Surrogate-model predictions

Crystal & Theory & Remark & Interfacial work of separation [J/m²] \\
\hline
V$_3$S(101) [I-42m]/Ti$_3$AlC(110) [Pm-3m] junction & surrogate r²SCAN+rVV10 & - & 3.98 \\
Ta$_2$Si(211) [I4/mcm]/Si(111) [Fd-3m] junction & surrogate r²SCAN+rVV10 & this method failed a lab check: work of separation & 3.25 \\
Ag(110) [Fm-3m]/ScPt$_3$(110) [Pm-3m] junction & surrogate r²SCAN+rVV10 & - & 3.72 \\
YSi$_2$(103) [I4$_1$/amd]/BiI$_3$(0001) [R-3] junction & surrogate r²SCAN+rVV10 & this method failed a lab check: work of separation & 0.34 \\
V(111) [Im-3m]/Pt(111) [Fm-3m] junction & surrogate r²SCAN+rVV10 & - & 5.71 \\
R-3 TiNb3O6(10-11) on R-3m SmSI(0001) & surrogate r²SCAN+rVV10 & - & 0.37 \\
LaCuO$_3$(01-12) [R-3c]/ZnO(10-10) [P6$_3$mc] junction & surrogate r²SCAN+rVV10 & this method failed a lab check: work of separation & 1.38 \\
LaMg$_3$(110) [Fm-3m]/RuO$_2$(110) [P4$_2$/mnm] junction & surrogate r²SCAN+rVV10 & - & 4.32 \\
Li$_2$O(111) [Fm-3m]/LaAlO$_3$(0001) [R-3c] junction & surrogate r²SCAN+rVV10 & - & 0.89 \\
TaB$_2$(10-12) [P6/mmm]/Ag$_2$MoO$_4$(110) [Fd-3m] junction & surrogate r²SCAN+rVV10 & this method failed a lab check: work of separation & 2.78 \\
Cu$_3$Au(111) bonded to N-ended Ti$_3$AlN(001) & surrogate r²SCAN+rVV10 & this method has passed no lab check, and failed one on pairs that react & 2.68 \\
Hf$_5$Te$_4$(110) [I4/m]/Na$_2$S(110) [Fm-3m] junction & surrogate r²SCAN+rVV10 & this method failed a lab check: work of separation & 0.56 \\
Na(100) [Im-3m]/Ru(10-10) [P6$_3$/mmc] junction & surrogate r²SCAN+rVV10 & - & 1.8 \\
R-3m Sr3V2O8(01-12) on F-43m AlP(110) & surrogate r²SCAN+rVV10 & - & 1.52 \\
InN(10-10) [P6$_3$mc]/Mg$_2$SiO$_4$(100) [Pnma] junction & surrogate r²SCAN+rVV10 & - & 1.63 \\
Rh(001) bonded to Mo-ended Mo$_2$B(001) & surrogate r²SCAN+rVV10 & this method has passed no lab check, and failed one on pairs that react & 6.13 \\